Machine-learning estimates, not calculations

When interstitial F next to interstitial vanadium (V, which isn't a vacancy) in θ-Al2O3 (C2/m) is calculated with ML-estimated hybrid DFT (HSE06), the E_b for (Fᵢ-vanadiumᵢ) (q = 0) formed from Fᵢ (q = -1) + vanadiumᵢ (q = +1) (positive if bound) is 0.99 eV. When an extra, interstitial Be atom beside a C atom occupying an O site in bixbyite In2O3 is calculated with surrogate HSE06, the complex binding energy with E_F at the conduction band's bottom is 1.23 eV. We ran ML-estimated HSE06 on a complex of a C atom occupying an O site and La replacing a Ga atom in β-Ga2O3 and found that its binding energy evaluated at the conduction band's bottom is -0.47 eV. We ran ML-HSE06 on Al substituting for Sn next to K occupying one Sn site in romarchite (SnO) and found that its energy lowering upon pairing, Al_Sn(+1) + K_Sn(-1) → Al_Sn–K_Sn(0) is 0.54 eV. We ran estimated HSE06 on a complex of As at an O site and N at an O site in baddeleyite-type HfO2 and found that its binding energy of the neutral pair is 2.22 eV. We ran surrogate HSE06 on a complex of niobium on the silicon site and a potassium atom at an interstitial site in quartz (SiO2) (P3221) and found that its energy released by the reaction Nb_Si(-1) + K_i(+1) → Nb_Si–K_i(0) is 1.73 eV. When the first-neighbour pair formed by Fe substituting for Ge and Y on the Ge sublattice in alpha-quartz GeO2 is calculated with surrogate HSE06, the binding energy (positive if they attract) (Fe_Ge(0) + Y_Ge(+1) → Fe_Ge–Y_Ge(+1)) is 1.19 eV. We ran ML-estimated HSE06 on Ca in place of one W atom next to Ta substituting for W in 2H-WS2 (P63/mmc) and found that its binding energy (positive if they attract) (between neutral defects) is 0.5 eV. We ran surrogate HSE06 on the Br-on-O substitution immediately neighbouring substitutional Fe on the Sn site in rutile SnO2 (P42/mnm) and found that its binding energy of the +3 complex is 0.08 eV. When a complex of a single Cd atom replacing Sr and Zn substituting for Ti at nearest-neighbour separation in tetragonal SrTiO3 (I4/mcm) is calculated with ML-HSE06, the binding energy when E_F lies at the host's own trapped hole's level is 0.31 eV. When a complex of a nitrogen atom occupying an oxygen site and a N_i interstitial in anatase TiO2 (I41/amd) is calculated with ML-predicted HSE06, the binding energy (positive if they attract) (Fermi level at the conduction band's bottom) is 0.34 eV. When the nearest-neighbour configuration of B substituting for Zn and Zn at an interstitial site in wurtzite ZnO is calculated with surrogate HSE06, the binding energy for B_Zn(+1) + Zn_i(+2) + 2 e⁻ → B_Zn–Zn_i(+1) is 0.89 eV. When the C_Ga-Y_Ga complex in zinc-blende GaSb (F-43m) is calculated with ML-predicted HSE06, the binding energy (positive if they attract) (C_Ga(+1) + Y_Ga(0) → C_Ga–Y_Ga(+1)) is 0.34 eV. We ran estimated HSE06 on the Sn_C-Na_i complex in 3C-SiC (F-43m) and found that its binding energy at E_F = mid-gap is 0.41 eV. When a Na_Zr substitution next to S at an O site in m-ZrO2 is calculated with surrogate HSE06, the binding energy of the pair in charge state +1 is 3.56 eV. When a nearest-neighbor pair of zinc substituting for silicon and phosphorus on the silicon site in β-Si3N4 is calculated with ML-predicted HSE06, the charge-conserving binding energy for P_Si(+1) + Zn_Si(-1) → P_Si–Zn_Si(0) is 0.95 eV.